Estimates for ideal, clean interfaces

ML-predicted r2SCAN+rVV10 gives orthorhombic YGe₃ (001)/cubic SrMg (111) an interfacial work of separation of 1.74 J m-2.
ML-predicted r2SCAN+rVV10 gives TiSi₂ (010) (Cmcm)/orthorhombic GeAsSe (001) (remark: this method failed a lab check: work of separation) an interfacial work of separation of 1.44 J m-2.
ML-predicted r2SCAN+rVV10 predicts that cubic LaPd₃ (110)/cubic YB₁₂ (110) has an interfacial work of separation of 3.34 J m-2.
ML-predicted r2SCAN+rVV10 predicts that orthorhombic Ru₅Si₃ (010)/hexagonal Tm (101̄1) has an interfacial work of separation of 4.15 J m-2.
ML-predicted r2SCAN+rVV10 predicts that B35 CoSn (202̄1)/hexagonal Ta₃AlC₂ (0001) has an interfacial work of separation of 3.97 J m-2.
ML-predicted r2SCAN+rVV10 gives P21/m NbSe3(001) on Fm-3m Pt(100) an interfacial work of separation of 2.08 J m-2.
ML-predicted r2SCAN+rVV10 predicts that trigonal Ni₂In₃ (101̄0)/triclinic Ca₂V₂O₇ (001) (remark: this method failed a lab check: work of separation) has an interfacial work of separation of 1 J m-2.
ML-predicted r2SCAN+rVV10 predicts that face-centered cubic Au (100)/half-Heusler NbFeSb (110) (remark: this method failed a lab check: work of separation) has an interfacial work of separation of 2.65 J m-2.